Machine-learning estimates, not calculations

Calculations on substitutional Cl on the O sublattice paired with a P atom occupying a Zr site in monoclinic ZrO2 (P21/c) with ML-HSE06 (remark: shallow levels aren't counted) yield a E(0/-2) − E_VBM of 4.56 eV.

With surrogate HSE06, we obtain for Cl at a site normally held by O in the first coordination shell of one Te atom in place of a host O atom in corundum (Al2O3) (remark: shallow levels aren't counted) a thermodynamic charge transition level (+5/+4) from the valence band of 0.16 eV.